Surrogate-model predictions

When tetragonal NbP(101) on a cubic FeCo(110) substrate is calculated with ML-estimated r²SCAN+rVV10, the separation work is 3.9 J/m².